None of the values below was calculated or measured; each is a machine-learned estimate of what the named method would yield. Some random noise has been added.

The entry for a single Li atom replacing Si and a single S interstitial on neighbouring sites in SiGe (F-43m) (remark: all defects neutral) records the surrogate HSE06 defect-pair binding energy as about 2.4 eV.
The surrogate HSE06 result for the complex binding energy (sum of the two neutral formation energies minus that of the neutral pair) of an extra Pt atom between lattice sites trapped at the Si monovacancy in SiGe, ordered as zinc blende (the real alloy is random) is about 3.62 eV.
Result for a defect pair in SiGe, ordered as zinc blende (the real alloy is random) with the Zn-on-Si substitution next to O at a site normally held by Si, surrogate HSE06 level, binding energy (cost of moving the two defects far apart, all species neutral): 1.0 eV.
Question: For a single BGa2V defect in silicon (remark: all defects neutral), what is the total binding energy in surrogate HSE06? Answer: 3.6 eV.
Note that the surrogate HSE06 pair binding energy for a complex of Br on a host lattice site and a single Al interstitial at nearest-neighbour separation in germanium (remark: all defects neutral) is 3.1 eV.
The surrogate HSE06 value of the binding energy (separated minus paired, all defects neutral) for the first-neighbour pair formed by Ta substituting for Si and the vanadium interstitial in silicon is about 1.46 eV.
Within the surrogate HSE06 approximation, the overall binding energy for a complex of one vacancy and three B and one Be on adjoining lattice sites in Si (Fd-3m) (remark: all defects neutral) takes the value 3.6 eV.
Note on the vacancy-centred Se2S2V cluster in germanium: full dissociation energy (cost of separating the cluster into a vacancy and individual dopants, all neutral) with surrogate HSE06 is about 8.3 eV.
The surrogate HSE06 defect binding energy (pair and separate parts all uncharged, positive means bound) for a complex of a single Hf interstitial and Ru on the Si sublattice at nearest-neighbour separation in SiGe (F-43m) is 1.7 eV.
As for the dopant-decorated vacancy Be2V in germanium with the Mo_i defect attached (remark: all defects neutral), the interstitial trapping energy with surrogate HSE06 comes out at 2.3 eV.
Question: For the nearest-neighbour pair of the Sr-on-Si substitution and the Au_Si substitutional defect in SiGe, ordered as zinc blende (the real alloy is random), what is the pair binding strength (energy by which the neutral pair lies below its separate neutral constituents) in surrogate HSE06? Answer: 1.1 eV.
